Predictions of a model fitted to DFT for materials that may not exist:

With ML-r²SCAN+rVV10, we obtain for NiAl(110) bonded to MoN-terminated MoN(112̄0) (remark: this method failed a lab check) an interfacial cleavage energy of 3.0 J/m2.

Calculations on Ag(111) bonded to V-terminated V₃Si(111) with ML-r²SCAN+rVV10 (remark: this method failed a lab check) yield an interfacial cleavage energy of 2.6 J/m2.

With ML-r²SCAN+rVV10, we obtain for Sn(100) bonded to ThO₂(111) (remark: this method failed a lab check) an interfacial cleavage energy of 0.6 J/m2.

With ML-r²SCAN+rVV10, we obtain for Co(0001) bonded to BaF₂(110) (remark: this method failed a lab check) an interfacial cleavage energy of 0.4 J/m2.

With ML-r²SCAN+rVV10, we obtain for Pb(111) bonded to LaScO₃(010) (remark: this method failed a lab check) an interfacial cleavage energy of 1.0 J/m2.

Calculations on Sn(100) bonded to YB₂(101̄1) with ML-r²SCAN+rVV10 (remark: this method failed a lab check) yield an interfacial cleavage energy of 1.9 J/m2.

Calculations on In(101) on BaSO4(001) (baryte structure) with ML-r²SCAN+rVV10 (remark: this method failed a lab check) yield an interfacial cleavage energy of 0.3 J/m2.

With ML-r²SCAN+rVV10, we obtain for Cu(111) bonded to BaWO₄(101) (remark: this method failed a lab check) an interfacial cleavage energy of 0.5 J/m2.

With ML-r²SCAN+rVV10, we obtain for Rh(111) bonded to Ta₂B(101) (remark: this method failed a lab check) an interfacial cleavage energy of 5.5 J/m2.

With ML-r²SCAN+rVV10, we obtain for Cu(001) bonded to Ti₅Si₃(101̄0) (remark: this method failed a lab check) an interfacial cleavage energy of 3.5 J/m2.

Calculations on Li(110) bonded to rutile-structured TiO₂(100) with ML-r²SCAN+rVV10 (remark: this method failed a lab check) yield an interfacial cleavage energy of 1.8 J/m2.

Calculations on Sr(111) on Ti-ended Ti3AlC2(0001) (312 MAX structure) with ML-r²SCAN+rVV10 (remark: this method failed a lab check) yield an interfacial cleavage energy of 1.9 J/m2.